Properties predicted by machine learning for materials that may not exist (not first-principles results).

Formula & Space group & System & Functional & Remark & Ionization energy [eV] \\
\hline
AgH (213̄0) & P6₃mc & from the bulk band edges & ML-DFT-HSE06 & - & 5.57 \\
InLa₉Te₁₄ (110) & I4/m & from the bulk band edges & ML-r²SCAN+rVV10 & - & 4.53 \\
Br₆GaHo (101) & P1̄ & from the bulk band edges & ML-r²SCAN+rVV10 & 4f levels left out & 7.39 \\
BaIrO₄ (100) & P2₁/c & from the bulk band edges & ML-DFT-r2SCAN & - & 4.23 \\
Sr2CdBiP & P21/m & (001) surface, from the bulk band edges & ML-r²SCAN+rVV10 & - & 2.67 \\
BiCu₂O₆V (011) & P1̄ & from the bulk band edges & ML-DFT-HSE06 & - & 6.76 \\
GeO₈Rh₄ (010) & C2/m & from the bulk band edges & ML-DFT-HSE06 & - & 6.17 \\
anti-Ruddlesden–Popper Bi₂Ca₄O (110) & - & from the bulk band edges & ML-r²SCAN+rVV10 & - & 2.60 \\